Estimates, from a fitted model

This thesis concerns PbAg<sub>2</sub>TiS<sub>4</sub>, which has an ML-estimated surface electron affinity of 4.7 electronvolts.

This thesis concerns Os<sub>0.2</sub>Re<sub>0.8</sub>O<sub>2</sub>, which has an ML-estimated surface electron affinity of 5.2 electronvolts.